Estimates for ideal, clean interfaces

Calculations on a cubic Ca(100)/cubic Li2O(111) junction with estimated r²SCAN+rVV10 (remark: this method failed a lab check: work of separation) yield an ideal work of separation (W_sep) of 0.29 J m⁻².

With estimated r²SCAN+rVV10, we obtain for a hexagonal Ho(10-11)/cubic Sc3InN(100) junction an ideal work of separation (W_sep) of 2.25 J m⁻².

Calculations on an orthorhombic YGe3(010)/orthorhombic Ag2SO4(011) junction with estimated r²SCAN+rVV10 (remark: this method failed a lab check: work of separation) yield an ideal work of separation (W_sep) of 2.13 J m⁻².

Calculations on a cubic Ta(110)/cubic Na(100) junction with estimated r²SCAN+rVV10 yield an ideal work of separation (W_sep) of 1.18 J m⁻².

With estimated r²SCAN+rVV10, we obtain for Im-3m Nb(110) on Fm-3m K2Te(110) (remark: this method failed a lab check: work of separation) an ideal work of separation (W_sep) of 0.89 J m⁻².

With estimated r²SCAN+rVV10, we obtain for a tetragonal MoO2(100)/cubic SrTiO3(110) junction (remark: this method failed a lab check: work of separation) an ideal work of separation (W_sep) of 1.35 J m⁻².

Calculations on an orthorhombic RuB2(100)/hexagonal Ti2AlN(0001) junction with estimated r²SCAN+rVV10 yield an ideal work of separation (W_sep) of 5.46 J m⁻².

Calculations on a cubic Li(110)/cubic Pd16S7(110) junction with estimated r²SCAN+rVV10 yield an ideal work of separation (W_sep) of 2.72 J m⁻².

With estimated r²SCAN+rVV10, we obtain for an orthorhombic PtGe(001)/tetragonal Ba2HfS4(001) junction (remark: this method failed a lab check: work of separation) an ideal work of separation (W_sep) of 0.82 J m⁻².

Calculations on a tetragonal SnF4(001)/cubic LaN(100) junction with estimated r²SCAN+rVV10 yield an ideal work of separation (W_sep) of 1.07 J m⁻².

With estimated r²SCAN+rVV10, we obtain for Ca(111) on MgCO3(10−14) (calcite structure) (remark: this method failed a lab check: a work of adhesion's change between two substrates) a separation work of 0.59 J m⁻².

With estimated r²SCAN+rVV10, we obtain for a cubic PmPo(100)/cubic LaTe(100) junction an ideal work of separation (W_sep) of 1.33 J m⁻².